Q: What does ML-r²SCAN+rVV10 give for a two-layer LuBr3 slab (remark: this method failed a lab check)?
A: The W_sep is 0.180 J/m².

Task: estimate the ML-r²SCAN+rVV10 result for a two-layer Sb2AsS2 slab (remark: this method failed a lab check).
Answer: W_sep 0.388 J/m²

Q: What does ML-r²SCAN+rVV10 give for bilayer CrSe2 (remark: this method failed a lab check)?
A: The W_sep is 0.441 J/m².

Q: What does ML-r²SCAN+rVV10 give for a two-layer AgBiP2Se6 slab (remark: this method failed a lab check)?
A: The W_sep is 0.262 J/m².

Task: estimate the ML-r²SCAN+rVV10 result for a two-layer MgTiS3 slab (remark: this method failed a lab check).
Answer: W_sep 0.307 J/m²

Task: estimate the ML-r²SCAN+rVV10 result for bilayer Ti2AsTe2 (remark: this method failed a lab check).
Answer: W_sep 0.371 J/m²

Task: estimate the ML-r²SCAN+rVV10 result for a two-layer Ca2CuO2I2 slab (remark: this method failed a lab check).
Answer: W_sep 0.254 J/m²

Q: What does ML-r²SCAN+rVV10 give for bilayer LiBiSb2S6 (remark: this method failed a lab check)?
A: The W_sep is 0.298 J/m².